Surrogate-model predictions for real and hypothetical materials (not first-principles results):

When Si$_{24.8}$Ta$_{9.6}$O$_{49.2}$N$_{16.4}$ glass is calculated with ML-HSE06 hybrid DFT (remark: a learned potential made the glass), the predicted electronic gap counting tail states is 3.4 eV.